Surrogate-model predictions

We ran surrogate r2SCAN+rVV10 on Pm-3m ScAl3(110) on Pbcn FeAl3Si2(001) and found that its work of separation is 2.61 J/m2.
When PtS(101) with a MgBe<sub>2</sub>N<sub>2</sub>(0001) overlayer is calculated with surrogate r2SCAN+rVV10, the work of separation is 0.7 J/m2.
When Pmc21 AlGaN2(010) [wurtzite (10-10)] on Pnma SrCaSi(001) is calculated with surrogate r2SCAN+rVV10, the work of separation is 1.55 J/m2.
We ran surrogate r2SCAN+rVV10 on I4/mcm Cr5B3(001) on Pm-3m PdCu3(100) and found that its work of separation is 4.8 J/m2.
We ran surrogate r2SCAN+rVV10 on P42/mnm TiO2(100) on F-43m LuNiSb(110) and found that its work of separation is 1.59 J/m2.
When Mg<sub>2</sub>NF(100) with a Pt(111) overlayer is calculated with surrogate r2SCAN+rVV10 (remark: this method failed a lab check: work of separation), the work of separation is 2.06 J/m2.
When MnS(100) with a Li<sub>2</sub>Se(111) overlayer is calculated with surrogate r2SCAN+rVV10, the work of separation is 0.56 J/m2.
We ran surrogate r2SCAN+rVV10 on ZrN(100) with a MoSi<sub>2</sub>(110) overlayer and found that its work of separation is 2.39 J/m2.
When P4/mmm TiAl(110) on Pnma PbCl2(100) is calculated with surrogate r2SCAN+rVV10 (remark: this method failed a lab check: work of separation), the work of separation is 1.08 J/m2.
When Ti(0001) on TiAl-ended Ti3AlC(001) (antiperovskite structure) is calculated with surrogate r2SCAN+rVV10 (remark: this method has passed no lab check, and failed one on pairs that react), the work of separation is 3.58 J/m2.
When cubic LaAlO<sub>3</sub>(110) with a NaCl(100) overlayer is calculated with surrogate r2SCAN+rVV10, the work of separation is 0.43 J/m2.
When ZrIr<sub>3</sub>(111) with a Pd<sub>2</sub>Si(0001) overlayer is calculated with surrogate r2SCAN+rVV10, the work of separation is 3.82 J/m2.
When rhombohedral Ga<sub>2</sub>O<sub>3</sub>(0001) with a Bi(01-12) overlayer is calculated with surrogate r2SCAN+rVV10 (remark: this method failed a lab check: work of separation), the work of separation is 0.64 J/m2.
When Pmmn RuB2(001) on P63/mmc Pm(0001) is calculated with surrogate r2SCAN+rVV10, the work of separation is 3.54 J/m2.
We ran surrogate r2SCAN+rVV10 on Cr<sub>5</sub>B<sub>3</sub>(001) with a Hf<sub>2</sub>Te(001) overlayer and found that its work of separation is 2.68 J/m2.
When CaAl<sub>4</sub>O<sub>7</sub>(100) with a Cu<sub>3</sub>Sn(001) overlayer is calculated with surrogate r2SCAN+rVV10 (remark: this method failed a lab check: work of separation), the work of separation is 0.74 J/m2.
When K<sub>2</sub>Te(111) with a TbZn(110) overlayer is calculated with surrogate r2SCAN+rVV10 (remark: this method failed a lab check: work of separation), the work of separation is 0.62 J/m2.
When 4H SiC(0001)B with a VH<sub>2</sub>(111) overlayer is calculated with surrogate r2SCAN+rVV10 (remark: this method failed a lab check: work of separation), the work of separation is 3.53 J/m2.
When Cs<sub>2</sub>PtC<sub>2</sub>(11-20) with a TaGe<sub>2</sub>(10-11) overlayer is calculated with surrogate r2SCAN+rVV10 (remark: this method failed a lab check: work of separation), the work of separation is 0.86 J/m2.
When NdMg<sub>2</sub>(110) with a Ta<sub>2</sub>Se(001) overlayer is calculated with surrogate r2SCAN+rVV10, the work of separation is 1.11 J/m2.
We ran surrogate r2SCAN+rVV10 on Fe<sub>3</sub>C(110) with a LaRh<sub>2</sub>(111) overlayer and found that its work of separation is 2.68 J/m2.
When Ba<sub>3</sub>MgNb<sub>2</sub>O<sub>9</sub>(01-11) with a PdHg(110) overlayer is calculated with surrogate r2SCAN+rVV10 (remark: this method failed a lab check: work of separation), the work of separation is 0.71 J/m2.
When ZnAs<sub>2</sub>(100) with a Bi<sub>2</sub>OS<sub>2</sub>(001) overlayer is calculated with surrogate r2SCAN+rVV10, the work of separation is 0.4 J/m2.
When Fddd Ag2SO4(011) on F-43m YPtSb(110) is calculated with surrogate r2SCAN+rVV10, the work of separation is 1.64 J/m2.